Machine-learning estimates, not calculations

With ML-predicted DFT (r2SCAN), we obtain for diffusion of Ge-site W via Ge vacancies in Ge (+2 charge state) a migration barrier of 1.54 eV.

With ML-predicted hybrid DFT (HSE06), we obtain for the (Zr$_\text{In}$–As$_\text{In}$) defect complex in InP (remark: shallow levels aren't counted) a double donor level (2+/+) above E$_v$ of 0.49 eV.

With estimated hybrid DFT (HSE06), we obtain for the (Si$_\text{Ga}$–Br$_\text{P}$) defect complex in GaP a binding energy of the complex (neutral defects, positive if bound) of 0.36 eV.

Calculations on the (H$_\text{i}$–Be$_\text{Sc}$) defect complex in C-type Sc$_2$O$_3$ with ML-estimated hybrid DFT (HSE06) yield a binding energy of the complex (neutral defects, positive if bound) of 5.45 eV.

Calculations on Ga$_\text{i}$ migration in TiSrO$_3$ in I4/mcm (tetragonal, +1 charge state) with ML-DFT (r2SCAN) yield a migration barrier of 0.91 eV.

With ML-estimated DFT (r2SCAN), we obtain for Pd$_\text{i}$ migration in BN in F$\bar{4}$3m (zinc-blende, neutral) a migration barrier of 1.31 eV.

With estimated hybrid DFT (HSE06), we obtain for the (Cu$_\text{i}$–V$_\text{O}$) defect complex in monoclinic HfO$_2$ (remark: shallow levels aren't counted) an acceptor level (0/-) below E$_c$ of 0.76 eV.

Calculations on the (N$_\text{i}$–V$_\text{Si}$) defect complex in Si with surrogate hybrid DFT (HSE06) yield a binding energy of the complex (neutral defects, positive if bound) of 2.83 eV.

With estimated hybrid DFT (HSE06), we obtain for the (N$_\text{i}$–F$_\text{i}$) defect complex in 4H-SiC (remark: shallow levels aren't counted) a double donor level (2+/+) above E$_v$ of 0.85 eV.

With estimated DFT (r2SCAN), we obtain for C migration by the interstitial mechanism in Si2N2O in Cmc21 (orthorhombic, charge -2) a migration barrier of 1.9 eV.

Calculations on the (In$_\text{Ga}$–Be$_\text{Ga}$) defect complex in GaAs with ML-predicted hybrid DFT (HSE06) yield a binding energy of the complex ((Be$_\text{Ga}$-In$_\text{Ga}$)′ formed from Be$_\text{Ga}$′ + In$_\text{Ga}^{×}$, positive if bound) of 0.02 eV.

With surrogate hybrid DFT (HSE06), we obtain for the (Fe$_\text{i}$–Te$_\text{O}$) defect complex in α-Al$_2$O$_3$ in R$\bar{3}$c a binding energy of the complex ((Te$_\text{O}$-Fe$_\text{i}$)$^{×}$ formed from Te$_\text{O}^{×}$ + Fe$_\text{i}^{×}$, positive if bound) of 0.49 eV.

With ML-predicted hybrid DFT (HSE06), we obtain for O on Si's site next to P on Si's site in alpha-quartz SiO2 in P3221 a binding energy of the complex ((O$_\text{Si}$-P$_\text{Si}$)$^{••}$ formed from O$_\text{Si}^{•}$ + P$_\text{Si}^{•}$, positive if bound) of -0.41 eV.

Calculations on the (Ti$_\text{In}$–Be$_\text{In}$) defect complex in bixbyite In$_2$O$_3$ in Ia$\bar{3}$ with ML-predicted hybrid DFT (HSE06) yield a binding energy of the complex (Fermi energy at the conduction band edge, positive if bound) of 0.48 eV.

Calculations on diffusion of Zn-site La via Zn vacancies in ZnS in F$\bar{4}$3m (zinc-blende, -1 charge state) with surrogate hybrid DFT (HSE06) yield a migration barrier of 1.8 eV.

Calculations on the (Si$_\text{Sn}$–C$_\text{O}$) defect complex in alpha-SnO in P4/nmm with ML-hybrid DFT (HSE06) yield a binding energy of the complex (Fermi energy at mid-gap, positive if bound) of 0.57 eV.

Calculations on the (Fe$_\text{i}$–Te$_\text{O}$) defect complex in ZrSiO$_4$ in I4$_1$/amd with ML-estimated hybrid DFT (HSE06) yield a binding energy of the complex ((Te$_\text{O}$-Fe$_\text{i}$)$^{•}$ formed from Te$_\text{O}^{×}$ + Fe$_\text{i}^{•}$, positive if bound) of 0.49 eV.

With ML-estimated hybrid DFT (HSE06), we obtain for Mo$_\text{i}$ migration in CdTe (+4 charge state) a migration barrier of 1.38 eV.

With estimated hybrid DFT (HSE06), we obtain for the (W$_\text{Al}$–Sc$_\text{Al}$) defect complex in AlN a binding energy of the complex (Fermi energy at mid-gap, positive if bound) of 0.13 eV.

With surrogate hybrid DFT (HSE06), we obtain for La on Y's site next to Si on Y's site in cubic Y2O3 in Ia-3 a binding energy of the complex (neutral defects, positive if bound) of 0.23 eV.

Calculations on S$_\text{i}$ migration in BeO in P6$_3$mc (wurtzite, -2 charge state) with ML-estimated DFT (r2SCAN) yield a migration barrier of 2.39 eV.

Calculations on Mo migration by the interstitial mechanism in Ga2O3 in C2/m (β-phase, charge 0) with ML-predicted DFT (r2SCAN) yield a migration barrier of 1.08 eV.

With estimated hybrid DFT (HSE06), we obtain for the (F$_\text{N}$–As$_\text{N}$) defect complex in GaN a binding energy of the complex (neutral defects, positive if bound) of 0.84 eV.

Calculations on the (Si$_\text{Hf}$–In$_\text{Zr}$) defect complex in ordered Hf$_{0.5}$Zr$_{0.5}$O$_2$ in Pc (alloy in an ordered configuration) with estimated hybrid DFT (HSE06) yield a binding energy of the complex ((In$_\text{Zr}$-Si$_\text{Hf}$)$^{×}$ formed from In$_\text{Zr}$′ + Si$_\text{Hf}^{•}$, positive if bound) of 0.44 eV.